monoclinic gallium sesquioxide in C2/m, monoclinic, Cr substitutional on Ga (Cr_{Ga}) by ML-PBE0 (remark: further charges may be stable) -> (1-/0) acceptor level above the valence band 4.57 eV
monoclinic Zn2Sn2Sb3P in C2, monoclinic, Rh substitutional on P (Rh_{P}) by ML-r2SCAN with HSE06 band edges (remark: further charges may be stable) -> (1-/0) acceptor level above the valence band 0.20 eV
GaAl4Sb5 in Imm2, Mg on Ga's site by ML-r2SCAN+rVV10 with HSE06 band edges (remark: further charges may be stable) -> (1-/0) acceptor level above the valence band 0.01 eV
tetragonal ordered Mg0.5Zn0.5S in I-42d, tetragonal, vacancy on the Zn sublattice (V_{Zn}) by ML-HSE06 (remark: further charges may be stable) -> (1-/0) acceptor level above the valence band 1.32 eV
triclinic barium hexafluoroantimonate in P-1, triclinic, H interstitial (H_{i}) by ML-r2SCAN+rVV10 with HSE06 band edges (remark: further charges may be stable) -> (1-/0) acceptor level above the valence band 5.72 eV
tetragonal AuCuHgGeS4 in I-4, tetragonal, vacancy on the Au sublattice (V_{Au}) by ML-DD-RSH-CAM (remark: further charges may be stable) -> (1-/0) acceptor level above the valence band 0.02 eV
monoclinic AgZnGaTe3 in Cm, monoclinic, Bi substitutional on Te (Bi_{Te}) by ML-HSE06 (remark: further charges may be stable) -> (1-/0) acceptor level above the valence band 0.16 eV
orthorhombic BaB2Se4 in Cccm, orthorhombic, N substitutional on Se (N_{Se}) by ML-r2SCAN+rVV10 with HSE06 band edges (remark: further charges may be stable) -> (1-/0) acceptor level above the valence band 0.91 eV
triclinic BaSc2(SeO3)4 in P-1, triclinic, Mn substitutional on Sc (Mn_{Sc}) by ML-HSE06 (remark: further charges may be stable) -> (1-/0) acceptor level above the valence band 2.29 eV
Cu2BeSiS4 in I-42m, N on S's site by ML-DD-RSH-CAM (remark: further charges may be stable) -> (1-/0) acceptor level above the valence band 1.18 eV
triclinic Rb4Th2(P2Se6)3 in P-1, triclinic, N substitutional on Se (N_{Se}) by ML-r2SCAN+rVV10 with HSE06 band edges (remark: further charges may be stable) -> (1-/0) acceptor level above the valence band 0.63 eV
Sr3N14 in P21/c, Sc on N's site by ML-r2SCAN+rVV10 with HSE06 band edges (remark: further charges may be stable) -> (1-/0) acceptor level above the valence band 3.28 eV
tetragonal BaSr2GaO4F in I4/mcm, tetragonal, Mg substitutional on Ga (Mg_{Ga}) by ML-r2SCAN with HSE06 band edges (remark: further charges may be stable) -> (1-/0) acceptor level above the valence band 1.31 eV
CaAgSb in Pnma, Na on Ca's site by ML-HSE06 (remark: further charges may be stable) -> (1-/0) acceptor level above the valence band 0.01 eV
tetragonal Cd2ZrF8 in I-42m, tetragonal, Cd self-interstitial (Cd_{i}) by ML-r2SCAN with HSE06 band edges (remark: further charges may be stable) -> (1-/0) acceptor level above the valence band 6.50 eV
hexagonal CaCuP in P63/mmc, hexagonal, O substitutional on P (O_{P}) by ML-r2SCAN with HSE06 band edges (remark: further charges may be stable) -> (1-/0) acceptor level above the valence band 0.20 eV
tetragonal AgCd2TmO4 in I-42m, tetragonal, antisite Cd on the Tm sublattice (Cd_{Tm}) by ML-r2SCAN with HSE06 band edges (remark: further charges may be stable; 4f levels left out) -> (1-/0) acceptor level above the valence band 0.76 eV
orthorhombic dicalcium silicide in Pnma, orthorhombic, Li substitutional on Ca (Li_{Ca}) by ML-DD-RSH-CAM (remark: further charges may be stable) -> (1-/0) acceptor level above the valence band 0.00 eV
cubic ordered In0.875Ga0.125P in F-43m, cubic, Ti substitutional on In (Ti_{In}) by ML-HSE06 (remark: further charges may be stable) -> (1-/0) acceptor level above the valence band 1.49 eV
cubic Zn3Al2Si3O12 in Ia-3d, cubic, vacancy on the Zn sublattice (V_{Zn}) by ML-DD-RSH-CAM (remark: further charges may be stable) -> (1-/0) acceptor level above the valence band 2.46 eV
triclinic Na6Hf2SnGe6O21 in P-1, triclinic, Al substitutional on Hf (Al_{Hf}) by ML-r2SCAN with HSE06 band edges (remark: further charges may be stable) -> (1-/0) acceptor level above the valence band 1.83 eV
tetragonal Na4UO5 in I4/m, tetragonal, vanadium substitutional on O by ML-r2SCAN with HSE06 band edges (remark: further charges may be stable) -> (1-/0) acceptor level above the valence band 3.37 eV
MoS2 in R3m, Ta on Mo's site by ML-r2SCAN+rVV10 with HSE06 band edges (remark: further charges may be stable) -> (1-/0) acceptor level above the valence band 0.07 eV
monoclinic ordered Sc0.25Ga0.75N in Cm, monoclinic, Pd substitutional on Sc (Pd_{Sc}) by ML-HSE06 (remark: further charges may be stable) -> (1-/0) acceptor level above the valence band 2.07 eV
cubic yttrium(III) nitride in Fm-3m, cubic, C substitutional on N (C_{N}) by ML-r2SCAN with HSE06 band edges (remark: further charges may be stable) -> (1-/0) acceptor level above the valence band 0.71 eV
tetragonal ordered Mg0.8Cd0.2O in I4/m, tetragonal, N substitutional on O (N_{O}) by ML-DD-RSH-CAM (remark: further charges may be stable) -> (1-/0) acceptor level above the valence band 2.88 eV
olivine-type LiCdPO4, Au substitutional on Cd (Au_{Cd}) by ML-r2SCAN with HSE06 band edges (remark: further charges may be stable) -> (1-/0) acceptor level above the valence band 2.78 eV
tetragonal caesium tetrafluoroaluminate in I41/a, tetragonal, Cs self-interstitial (Cs_{i}) by ML-r2SCAN+rVV10 with HSE06 band edges (remark: further charges may be stable) -> (1-/0) acceptor level above the valence band 8.47 eV
orthorhombic Zn2SnSiN4 in Pmn21, orthorhombic, Li substitutional on Zn (Li_{Zn}) by ML-DD-RSH-CAM (remark: further charges may be stable) -> (1-/0) acceptor level above the valence band 0.80 eV
orthorhombic scandium orthoaluminate in Pnma, orthorhombic, Nb substitutional on Sc (Nb_{Sc}) by ML-DD-RSH-CAM (remark: further charges may be stable) -> (1-/0) acceptor level above the valence band 6.56 eV
orthorhombic ordered InAs0.25P0.75 in Amm2, orthorhombic, Si substitutional on P (Si_{P}) by ML-r2SCAN+rVV10 with HSE06 band edges (remark: further charges may be stable) -> (1-/0) acceptor level above the valence band 0.04 eV
MgCdZn2Te4 in I-42m, N on Te's site by ML-r2SCAN+rVV10 with HSE06 band edges (remark: further charges may be stable) -> (1-/0) acceptor level above the valence band 0.09 eV